Machine-learning estimates for real and hypothetical materials (not simulated directly).

Q: What does ML-r2SCAN give for Ba3MgGaAs3Rh2 (I4/mmm)?
A: The predicted energy gap is 0.00 eV.

Task: estimate the ML-r2SCAN+rVV10 result for dilute-limit Ti incorporation in palladium (Pd) (Cmce).
Answer: solution energy relative to the elemental solute -3.24 eV

Q: What does ML-r2SCAN give for Ru₂Sn₂Nb₁₇Pr (P4/mmm)?
A: The unscreened plasma frequency is 3.53 eV.

Q: What does ML-HSE06 on a learned potential's paths give for Ca migration by the interstitial mechanism in Ca6ZrO8 (F-43m) (charge: 2, path: the easiest)?
A: The E_mig is 2.46 eV.

Task: estimate the ML-HSE06 result for the Oᵢ defect in magnesium metaphosphate (MgP₂O₆) (C2/m) (remark: further charges may be stable).
Answer: E(+1/0) - E_VBM 1.38 eV

Q: What does ML-r2SCAN+rVV10 give for C₁₂H₁₄N₈S₂ (C2/c)?
A: The average electron effective mass is 4.8 m_0.

Task: estimate the ML-r2SCAN result for amorphous Fe₀.₆₈Zr₀.₁₅Ga₀.₀₆Si₀.₁₁ (remark: a learned potential made the glass).
Answer: mass density 7.13 g/cm³

Q: What does ML-HSE06 give for the Sr_{Ag} defect in AuAgO₂ (P2₁/c) (remark: further charges may be stable)?
A: The E(+1/0) - E_VBM is 1.78 eV.

Q: What does an ML model of the study of a defect (r2SCAN+rVV10, against HSE06's band edges) give for the Hᵢ defect in Ga₂Sr₃N₄ (Pnna) (remark: further charges may be stable)?
A: The formation energy of the defect with the Fermi level at mid-gap, under growth conditions that favour it is 0.45 eV.

Q: What does ML-r2SCAN give for Sr₂Pd₆GeBi (C2/m)?
A: The ΔHf is -0.57 eV per atom.

Task: estimate the ML-r2SCAN result for BTe₂ (Pa-3).
Answer: bulk modulus K 25.2 GPa

Q: What does ML-PBEsol + SOC give for Ni₇Ga₂In₂Ge₂ (Pmmm)?
A: The intrinsic resistivity at 300 K is 15.3 μΩ cm.

Task: estimate the ML-r2SCAN result for Mn₂LaGe₂ (I4/mmm).
Answer: predicted energy gap 0.00 eV

Task: estimate the ML-r2SCAN+rVV10 result for the Na(110)/WSe₂(0001) interface (remark: this method failed a lab check).
Answer: work of interfacial separation 0.50 J/m^2

Q: What does ML-r2SCAN+rVV10 give for the BeSiN₂(010)/CaO(100) interface (remark: this method failed a lab check)?
A: The work of interfacial separation is 1.56 J/m^2.

Q: What does ML-r2SCAN+rVV10 give for the Ir(110)/ML HfSe₂ contact?
A: The unrelaxed separation energy per unit area is 1.63 J/m^2.